Estimates for ideal, clean interfaces

Ru(101̄1) (P6₃/mmc)/TiAl(101) (P4/mmm) junction by surrogate r2SCAN+rVV10 -> work of separation 5.66 J m⁻²
Y₅Si₃(0001) (P6₃/mcm)/C(0001) (P6₃/mmc) junction by surrogate r2SCAN+rVV10 -> work of separation 1.03 J m⁻²
LaRh₂(100) (Fd3̄m)/Hf(0001) (P6₃/mmc) junction by surrogate r2SCAN+rVV10 -> work of separation 4.14 J m⁻²
HfRu(110) (Pm3̄m)/SrO₂(001) (I4/mmm) junction by surrogate r2SCAN+rVV10 (remark: this method failed a lab check: work of separation) -> work of separation 5.86 J m⁻²
TbZn(100) (Pm3̄m)/BaHI(001) (P4/nmm) junction by surrogate r2SCAN+rVV10 (remark: this method failed a lab check: work of separation) -> work of separation 0.63 J m⁻²
Fm-3m Cu(100) on R-3m RbLaO2(10-14) by surrogate r2SCAN+rVV10 (remark: this method failed a lab check: work of separation) -> work of separation 0.8 J m⁻²
RbAlF₄(001) (P4/mbm)/Ca₃VN₃(100) (Cmcm) junction by surrogate r2SCAN+rVV10 -> work of separation 0.4 J m⁻²
Ca(111) on SrMoO4(001) (scheelite structure) by surrogate r2SCAN+rVV10 (remark: this method failed a lab check: a work of adhesion's change between two substrates) -> work of separation 1.27 J m⁻²
GaSe(0001) (P6̄m2)/TlErS₂(0001) (R3̄m) junction by surrogate r2SCAN+rVV10 -> work of separation 0.18 J m⁻²
MgB₂(101̄0) (P6/mmm)/W₂C(010) (Pbcn) junction by surrogate r2SCAN+rVV10 -> work of separation 4.84 J m⁻²
Fddd TiGe2(001) on Fm-3m Mg2Si(110) by surrogate r2SCAN+rVV10 (remark: this method failed a lab check: work of separation) -> work of separation 1.8 J m⁻²
Ga(010) on TiSi2(111) (C54 structure) by surrogate r2SCAN+rVV10 (remark: this method has passed no lab check, and failed one on pairs that react) -> work of separation 1.63 J m⁻²
P-31c Ti3O(10-10) on P41212 SiO2(001) by surrogate r2SCAN+rVV10 (remark: this method failed a lab check: work of separation) -> work of separation 3.4 J m⁻²
Pm-3m ZrRh3(111) on R-3 ZnPtF6(01-12) by surrogate r2SCAN+rVV10 (remark: this method failed a lab check: work of separation) -> work of separation 1.55 J m⁻²
VTc(110) (Pm3̄m)/YZn(100) (Pm3̄m) junction by surrogate r2SCAN+rVV10 -> work of separation 3.52 J m⁻²
MoB₂(101̄4) (R3̄m)/OsAl₂(001) (I4/mmm) junction by surrogate r2SCAN+rVV10 (remark: this method failed a lab check: work of separation) -> work of separation 3.23 J m⁻²
MnIr(112) (P4/mmm)/BaAg₂(011) (Imma) junction by surrogate r2SCAN+rVV10 -> work of separation 2.13 J m⁻²
K₂HgO₂(001) (I4/mmm)/Cu₂ZnSnSe₄(100) (I4̄) junction by surrogate r2SCAN+rVV10 -> work of separation 0.28 J m⁻²
Fm-3m Au(110) on P-3m1 ThCu2P2(0001) by surrogate r2SCAN+rVV10 (remark: this method failed a lab check: work of separation) -> work of separation 1.67 J m⁻²
Cu₂CdGeS₄(010) (Pmn2₁)/Cu₂HgSiS₄(010) (Pmn2₁) junction by surrogate r2SCAN+rVV10 -> work of separation 0.78 J m⁻²
IrGe(001) (Pnma)/YPo(100) (Fm3̄m) junction by surrogate r2SCAN+rVV10 -> work of separation 2.16 J m⁻²
TaGe₂(101̄1) (P6₂22)/ZrS(001) (P4/nmm) junction by surrogate r2SCAN+rVV10 -> work of separation 1.02 J m⁻²
P3112 V6C5(0001) on P-31c Ti6O(0001) by surrogate r2SCAN+rVV10 -> work of separation 6.54 J m⁻²
Zr(0001) on NiGe(011) (MnP structure) by surrogate r2SCAN+rVV10 (remark: this method has passed no lab check, and failed one on pairs that react) -> work of separation 3.75 J m⁻²
P4/mmm PdHg(111) on Pa-3 MgSe2(110) by surrogate r2SCAN+rVV10 (remark: this method failed a lab check: work of separation) -> work of separation 1.39 J m⁻²
Mg₃Sb₂(0001) (P3̄m1)/NaCl(110) (Fm3̄m) junction by surrogate r2SCAN+rVV10 -> work of separation 0.59 J m⁻²
Bi(011̄2) (R3̄m)/InSb(100) (F4̄3m) junction by surrogate r2SCAN+rVV10 (remark: this method failed a lab check: work of separation) -> work of separation 0.59 J m⁻²
MgV₂O₆(001) (C2/m)/KO(110) (Cmce) junction by surrogate r2SCAN+rVV10 -> work of separation 1.1 J m⁻²
Ti₃O(0001) (P3̄1c)/NbB₂(0001) (P6/mmm) junction by surrogate r2SCAN+rVV10 -> work of separation 8.08 J m⁻²
Cu(100) (Fm3̄m)/ZrB₂(112̄0) (P6/mmm) junction by surrogate r2SCAN+rVV10 -> work of separation 3.64 J m⁻²
ZrSi₂(010) (Cmcm)/CdSe(112̄0) (P6₃mc) junction by surrogate r2SCAN+rVV10 (remark: this method failed a lab check: work of separation) -> work of separation 1.59 J m⁻²
IrO₂(101) (P4₂/mnm)/CdAs₂(100) (I4₁22) junction by surrogate r2SCAN+rVV10 (remark: this method failed a lab check: work of separation) -> work of separation 1.37 J m⁻²